amorphous Mo87Sc13 oxide was studied in ML-r²SCAN+rVV10 (remark: a learned potential made the glass), where its formation energy equals -2.42 eV/atom. Within ML-r²SCAN+rVV10, amorphous Hf$_{0.38}$Y$_{0.38}$La$_{0.17}$Al$_{0.07}$O$_{1.69}$ (remark: a learned potential made the glass) is found to have a formation energy of -3.77 eV/atom.